# Learned estimates of DFT results for possibly hypothetical materials (not simulated directly)

Calculations on paired Ba-on-La and La-on-Ba antisites in BaLaCo2S6 (P4/mmm) (charge: 0) with ML-r2SCAN+U yield an antisite pair formation energy (nearby sites) of 0.42 eV. With ML-r2SCAN meta-GGA, we obtain for paired B-on-Ir and Ir-on-B antisites in LaIrBN (P4/nmm) (charge: 0) an antisite pair formation energy (nearby sites) of 3.74 eV. With ML-r2SCAN+rVV10, we obtain for paired Bi-on-Sr and Sr-on-Bi antisites in Ba7Sr2In2Bi11 (Cmcm) (charge: 0) an antisite pair formation energy (nearby sites) of 1.98 eV. Calculations on Zn and Au on each other's sites in LaY2Zn3Rh2Au (Imm2) (charge: 0) with ML-r2SCAN meta-GGA yield an antisite pair formation energy (nearby sites) of 0.17 eV. Calculations on paired Sr-on-Ga and Ga-on-Sr antisites in Sr3In7Ga2 (Cmmm) (charge: 0) with ML-r2SCAN meta-GGA yield an antisite pair formation energy (nearby sites) of 1.99 eV. Calculations on Nb and Zr on each other's sites in Nb2ZrN2 (Immm) (charge: 0) with ML-r2SCAN meta-GGA yield an antisite pair formation energy (nearby sites) of 0.35 eV. With ML-r2SCAN meta-GGA, we obtain for paired Ag-on-Sr and Sr-on-Ag antisites in SrAg2In2 (I4/mmm) (charge: 0) an antisite pair formation energy (nearby sites) of 2.09 eV. With ML-r2SCAN meta-GGA, we obtain for paired Y-on-Si and Si-on-Y antisites in YAg6Si2 (P4/mmm) (charge: 0) an antisite pair formation energy (nearby sites) of 2.98 eV. With ML-r2SCAN meta-GGA, we obtain for Zn and Ge on each other's sites in ZnGeP2 (I-42d) (charge: 0) an antisite pair formation energy (nearby sites) of 0.94 eV. With ML-r2SCAN meta-GGA, we obtain for paired Sn-on-Ca and Ca-on-Sn antisites in Ca2SnO4 (I4/mmm) (charge: 0) an antisite pair formation energy (nearby sites) of 2.69 eV. Calculations on paired Ge-on-Zn and Zn-on-Ge antisites in Ca2AuZn4Ge3 (P-4m2) (charge: 0) with ML-r2SCAN meta-GGA yield an antisite pair formation energy (nearby sites) of 0.01 eV. Calculations on paired Rh-on-Sc and Sc-on-Rh antisites in ScTi3Rh4 (P4/mmm) (charge: 0) with ML-r2SCAN meta-GGA yield an antisite pair formation energy (nearby sites) of 1.28 eV. With ML-r2SCAN meta-GGA, we obtain for paired Ge-on-Zn and Zn-on-Ge antisites in BaZnGe (P63/mmc) (charge: 0) an antisite pair formation energy (nearby sites) of 0.80 eV. Calculations on paired Mn-on-C and C-on-Mn antisites in Mn4GaC2 (Cmcm) (charge: 0) with ML-r2SCAN meta-GGA yield an antisite pair formation energy (nearby sites) of 3.57 eV. Calculations on Sc and Sn on each other's sites in Sc2Ni2Sn (Cmmm) (charge: 0) with ML-r2SCAN meta-GGA yield an antisite pair formation energy (nearby sites) of 1.86 eV. Calculations on paired Ag-on-Zn and Zn-on-Ag antisites in Ag2ZnGeS4 (Pmn21) (charge: 0) with ML-r2SCAN meta-GGA yield an antisite pair formation energy (nearby sites) of 0.27 eV. Calculations on paired Pa-on-B and B-on-Pa antisites in Sc4PaB6C3 (Cmmm) (charge: 0) with ML-r2SCAN meta-GGA yield an antisite pair formation energy (nearby sites) of 6.47 eV. Calculations on Ca and Si on each other's sites in CaSiP2 (I-42d) (charge: 0) with ML-r2SCAN meta-GGA yield an antisite pair formation energy (nearby sites) of 3.34 eV. With ML-r2SCAN meta-GGA, we obtain for Mn and Pu on each other's sites in PuMn2 (P63/mmc) (charge: 0) an antisite pair formation energy (nearby sites) of 1.46 eV. Calculations on paired Pt-on-Si and Si-on-Pt antisites in Pt2Si3 (P63/mmc) (charge: 0) with ML-r2SCAN meta-GGA yield an antisite pair formation energy (nearby sites) of 1.64 eV. Calculations on paired Rh-on-Sn and Sn-on-Rh antisites in MgRh4Sn2 (I4/mcm) (charge: 0) with ML-r2SCAN meta-GGA yield an antisite pair formation energy (nearby sites) of 2.10 eV. With ML-r2SCAN+rVV10, we obtain for Sc and Ta on each other's sites in Fe2ScTa3O12 (Pnma) (charge: 0) an antisite pair formation energy (nearby sites) of 0.85 eV. With ML-r2SCAN+rVV10, we obtain for paired As-on-Te and Te-on-As antisites in Cs4K3In9Te2As11 (I-4m2) (charge: 0) an antisite pair formation energy (nearby sites) of 0.14 eV. Calculations on paired Al-on-Ni and Ni-on-Al antisites in NiAl (Pm-3m) (charge: 0) with ML-r2SCAN meta-GGA yield an antisite pair formation energy (nearby sites) of 2.28 eV. Calculations on paired Zn-on-V and V-on-Zn antisites in ZnV2O4 (I41/a) (charge: 0) with ML-r2SCAN+U yield an antisite pair formation energy (nearby sites) of 1.18 eV. Calculations on paired U-on-Co and Co-on-U antisites in TlCoUS3 (Cmcm) (charge: 0) with ML-r2SCAN meta-GGA yield an antisite pair formation energy (nearby sites) of 2.37 eV. With ML-r2SCAN meta-GGA, we obtain for Ca and Zn on each other's sites in CaZnSi4O10 (P4/ncc) (charge: 0) an antisite pair formation energy (nearby sites) of 1.87 eV. Calculations on paired Ba-on-Rb and Rb-on-Ba antisites in RbBa2GaTe4 (Pnma) (charge: 0) with ML-r2SCAN+rVV10 yield an antisite pair formation energy (nearby sites) of 0.39 eV. With ML-r2SCAN meta-GGA, we obtain for paired C-on-Ta and Ta-on-C antisites in Ta3Cr3C (Fd-3m) (charge: 0) an antisite pair formation energy (nearby sites) of 8.81 eV. With ML-r2SCAN meta-GGA, we obtain for Ag and Cd on each other's sites in Sr5Mg4Cd6Ga2Ag3 (Ima2) (charge: 0) an antisite pair formation energy (nearby sites) of -0.08 eV. Calculations on B and Sn on each other's sites in Mn20Fe3SnBi6B2 (Pmma) (charge: 0) with ML-r2SCAN meta-GGA yield an antisite pair formation energy (nearby sites) of 1.95 eV. With ML-r2SCAN+U, we obtain for Mo and Ca on each other's sites in Sr2CaMoO6 (I4/m) (charge: 0) an antisite pair formation energy (nearby sites) of 2.27 eV.